MgBaZn₂S₄ (magnesium barium zinc sulfide) [I4̄2m], (102) face, from the bulk band edges
functional: ML-hybrid DFT (HSE06)
ionization energy: 5.92 eV